Values estimated by a neural network (not simulated directly)

At the ML-r²SCAN level, Na3BP2O8 (C2/c) (at 300 K) shows an isochoric heat capacity of 2.37 MJ/(m³ K).
According to ML-r²SCAN, Mg5In5Sb2 (F-43m) has a formation energy with spin-orbit coupling of -0.11 eV/atom.
At the ML-r²SCAN+SOC level, C10H11NO4S (P3121) shows a conduction spin splitting coefficient α of 0.0078 eV Å.
According to ML-r²SCAN, Y4RuRh2 (I4/mmm) has a universal anisotropy index of 0.46.
According to ML-r²SCAN with HSE06 band edges, a substitutional Si impurity at the Al site in BiAlRu2S6 (P2_1/m) (growth conditions most conducive to defect formation) (remark: further charges may be stable) has a formation energy with Fermi level at valence band top (charge 0) of 1.02 eV.
At the ML-r²SCAN+rVV10 level, KSi(C2O4)F (P2_1/c) shows a longitudinal sound speed of 4.05 km/s.
At the ML-r²SCAN+rVV10 with HSE06 band edges level, antisite S on the Hg sublattice in HgCdS2 (Pna2_1) (growth conditions most conducive to defect formation) (remark: further charges may be stable) shows a formation energy with Fermi level at valence band top (charge 0) of 1.72 eV.
At the ML-r²SCAN level, SrBN (P2_1/m) shows an elastic constant (C12) of 35 GPa.